ML-r²SCAN predicts that the Ir2Si/c-BN (001) interface has an interfacial energy γ of 3.83 J m⁻².
ML-r2SCAN+rVV10 gives PuAgBaSe3 [Cmcm, #63] a ΔEf of -1.69 eV atom⁻¹.
ML-r²SCAN gives AgW on amorphous ZrO2 with 2 O/nm² between them (remark: a learned potential made the glass) an unrelaxed work of adhesion of 1.93 J m⁻².
ML-r²SCAN predicts that Au3Zr on amorphous SiO2 (remark: a learned potential made the glass) has an unrelaxed work of adhesion of 0.48 J m⁻².
ML-r²SCAN predicts that Zr–Hf–La–O glass (24.7 at.% Zr, 6.4 at.% Hf, 2.7 at.% La and 66.2 at.% O) (remark: a learned potential made the glass) has a static dielectric constant of 23.4.
ML-r²SCAN predicts that glassy CoNiNb (atomic ratio Co:Ni:Nb = 74:18:8) (remark: a learned potential made the glass) has a formation energy per atom (E_form) of 0.09 eV atom⁻¹.
ML-r2SCAN+rVV10 gives Pnma SrZrO3(001) on P-6m2 WP(10-11) (remark: this method failed a lab check) an interfacial work of separation of 1.98 J m⁻².
ML-r²SCAN gives CrTi in contact with amorphous HfO2 (remark: a learned potential made the glass; this method failed a lab check) an effective work function (EWF) of 3.60 eV.